Learned estimates of DFT results for materials that may not exist (not simulated directly)

compound & symmetry & case & functional & lattice thermal conductivity (kL) [W m-1 K-1] \\
\hline
Cd3Te2Se & P3m1 & T/K = 300 & ML-r2SCAN+rVV10 & 3.40 \\
Zn2Sr2Sb2O & P6_3/mmc & T/K = 300 & ML-r2SCAN+rVV10 & 3.56 \\
CaPdO3 & Cmcm & at 300 K & ML-r2SCAN meta-GGA & 25.4 \\
K2Mg6Te6S3 & P213 & at 300 K & ML-r2SCAN+rVV10 & 0.64 \\
Ca2Mo3O8 & P63mc & at 300 K & ML-r2SCAN+U & 6.4 \\
NaPS2 & P21/c & at 300 K & ML-r2SCAN meta-GGA & 1.40 \\
Ba3Sb2O9 & R-3c & T/K = 300 & ML-r2SCAN meta-GGA & 1.45 \\
Tb4Rb3Sb3S12 & P2_1 & T/K = 300 & ML-r2SCAN+rVV10 & 0.79 \\
In2Sc7As3N6 & Cmm2 & T/K = 300 & ML-r2SCAN meta-GGA & 4.3 \\
Cu2SiS2Se & Cmc2_1 & T/K = 300 & ML-r2SCAN meta-GGA & 4.9 \\
BaSeF6 & P1 & T/K = 300 & ML-r2SCAN+U & 0.86 \\
Ga2P3O9Br3 & P63/m & at 300 K & ML-r2SCAN meta-GGA & 1.31 \\